Surrogate-model predictions

- Co2AlSi2(0001) (P-3m1)/As(0001) (R-3m) interface: ML-r²SCAN+rVV10 interface separation energy 0.78 J m⁻²
- Al(001)/tetragonal zirconia-type ZrO2(101) interface: ML-r²SCAN+rVV10 (remark: this method failed a lab check: a work of adhesion's change between two substrates) work of interfacial separation per unit area 0.87 J m⁻²
- Fd-3m LiGa(100) on Pa-3 RuSe2(100): ML-r²SCAN+rVV10 (remark: this method failed a lab check: work of separation) interface separation energy 1.75 J m⁻²
- Cu(100) (Fm-3m)/LuIr2(100) (Fd-3m) interface: ML-r²SCAN+rVV10 interface separation energy 3.63 J m⁻²
- NaBr(110) (Fm-3m)/SrMg2Sb2(0001) (P-3m1) interface: ML-r²SCAN+rVV10 interface separation energy 0.43 J m⁻²
- W(110) (Im-3m)/TlAsS2(001) (P2_1/c) interface: ML-r²SCAN+rVV10 (remark: this method failed a lab check: work of separation) interface separation energy 2.58 J m⁻²
- R-3m Ti5Al2C3(0001) on C2/m Ga4GeO8(20-1): ML-r²SCAN+rVV10 (remark: this method failed a lab check: work of separation) interface separation energy 3.91 J m⁻²
- BaTiO3(210) (P4mm)/La2GeI2(0001) (R-3m) interface: ML-r²SCAN+rVV10 interface separation energy 0.36 J m⁻²
- Bi(01-12) (R-3m)/ZrH2(112) (I4/mmm) interface: ML-r²SCAN+rVV10 interface separation energy 1.55 J m⁻²
- R-3m MoB2(10-14) on P-421m BaTe3(100): ML-r²SCAN+rVV10 (remark: this method failed a lab check: work of separation) interface separation energy 1.67 J m⁻²
- HfH2(112) (I4/mmm)/RbHoS2(10-11) (R-3m) interface: ML-r²SCAN+rVV10 (remark: this method failed a lab check: work of separation) interface separation energy 1.1 J m⁻²
- Nb5Te4(100) (I4/m)/Rh(100) (Fm-3m) interface: ML-r²SCAN+rVV10 interface separation energy 1.82 J m⁻²